Machine-learning estimates for possibly hypothetical materials (not calculations)

Calculations on the interchange of one Al atom and one Zn atom in Al4As4SeZn [R3m, no. 160] (charge: 0) with ML-r2SCAN+rVV10 yield a swap energy ΔE_swap for two nearby atoms of 0.34 eV.
With ML-r2SCAN meta-GGA, we obtain for BKO8Sb4 [Cmcm, no. 63] an electron band mass of 1.06 m_e.